Estimated by a model fitted to DFT

Compound, Method, Remark, Work of separation W_sep [J/m²]
hexagonal BN(0001) grown on InGaN2(010) [wurtzite (10-10)], ML-estimated r2SCAN+rVV10, -, 0.61
Nb3Te(111) grown on Cr(111), ML-estimated r2SCAN+rVV10, -, 4.18
Cu(111) deposited on RuO2(101) (rutile structure), ML-estimated r2SCAN+rVV10, "this method has passed no lab check, and failed one on pairs that react", 1.95
LaCuO3(11-20) grown on TiSi2(021) (Cmcm), ML-estimated r2SCAN+rVV10, -, 3.33
Ca(001) deposited on La2SiO5(−101) (X1 oxyorthosilicate structure), ML-estimated r2SCAN+rVV10, this method failed a lab check: a work of adhesion's change between two substrates, 0.91
ScAl3(110) grown on Pb2OClF(001), ML-estimated r2SCAN+rVV10, this method failed a lab check: work of separation, 1.28
YbIn(110) grown on Ni(110), ML-estimated r2SCAN+rVV10, -, 2.97
Mg(0001) deposited on TiSi2(010) (C54 structure), ML-estimated r2SCAN+rVV10, "this method has passed no lab check, and failed one on pairs that react", 1.74
Cr3C(011) grown on triclinic HfZrO4(001) [baddeleyite (001)], ML-estimated r2SCAN+rVV10, this method failed a lab check: work of separation, 2.71
NiGe(001) grown on Ir(100), ML-estimated r2SCAN+rVV10, -, 4.08
Fm-3m MgSe(100) on Pm-3m K3OI(100), ML-estimated r2SCAN+rVV10, -, 1.12
AgMg(110) deposited on C(110) (diamond structure), ML-estimated r2SCAN+rVV10, this method failed its lab check, 2.28
Pm-3n Nb3Au(100) on I41md NbAs(001), ML-estimated r2SCAN+rVV10, -, 4.23
TiTc(110) grown on Ca3AsN(100), ML-estimated r2SCAN+rVV10, this method failed a lab check: work of separation, 1.1
BaMg2P2(0001) grown on InF3(01-12), ML-estimated r2SCAN+rVV10, -, 1.26
AlSb(100) grown on FeSi(100), ML-estimated r2SCAN+rVV10, -, 2.23